Approximate values: calculated results with some random noise added.

For Ba3Nb2O8 (01-12) with a Li3N (11-20) overlayer, the approximate r²SCAN+rVV10 with HSE06 band edges conduction band offset Ec(Li3N) − Ec(Ba3Nb2O8) is -0.5 eV.
Approximate HSE06 hybrid DFT predicts the pair binding energy (energy cost of separating the pair) for EF at the CBM for a complex of substitutional Al on the Si site and substitutional Mg on the Si site in alpha-quartz SiO2 (P3221) (remark: Al_Si–Mg_Si(-3) may not be converged) to be about -2.33 eV.
With approximate r²SCAN+rVV10 with HSE06 band edges, the valence band offset Ev(BiITe) − Ev(InSe) for the 2D heterostructure InSe/BiITe (remark: this method failed a lab check: barrier for holes) is 0.86 eV.
Here the pair binding energy (energy cost of separating the pair) for neutral defects for a complex of substitutional Mg on the Ga site and substitutional Mg on the Ga site in GaAs is given by approximate HSE06 hybrid DFT as -0.02 eV.
The approximate r2SCAN meta-GGA functional places the acceptor level (-/0) above Ev for an oxygen divacancy in m-HfO2 at about 3.9 eV.
Using approximate r²SCAN+rVV10 with HSE06 band edges, we find that the valence band offset Ev(CaS) − Ev(CdSiAs2) for CdSiAs2 (110) with a CaS (100) overlayer is about -1.84 eV.
Applied to magnesium replacing germanium or silicon at the interface between the Ge layer and the Si0.25Ge0.75(001) substrate (1.59×10¹⁴ per cm²) (remark: the alloy is an ordered stand-in), approximate r2SCAN meta-GGA gives the interface segregation energy E_seg with respect to bulk Ge as about -0.01 eV.
For BaAu2P4 (001) with a trigonal Si3N4 (10-10) overlayer, the valence band offset Ev(Si3N4) − Ev(BaAu2P4) expected from approximate r²SCAN+rVV10 with HSE06 band edges is about -1.7 eV.
For SrMoO4 (001) with an Ag (001) overlayer (remark: this method failed a lab check: a work of adhesion's change between two substrates), the interfacial work of separation expected from approximate r²SCAN+rVV10 is about 0.68 J/m².
